Predictions of a model fitted to DFT (not first-principles results)

| compound | method | remark | unrelaxed work of separation [J/m²] |
|---|---|---|---|
| Ir3Fe on a-HfO2 | ML-r2SCAN | a learned potential made the glass | 2.01 |
| Re3Mn on a-Al2O3, with 4.5 O/nm² at the interface | ML-r2SCAN | a learned potential made the glass | 1.89 |
| NiNb on a-Al2O3 | ML-r2SCAN | a learned potential made the glass | 2.23 |
| NiLa on a-HfO2 | ML-r2SCAN | a learned potential made the glass | 2.81 |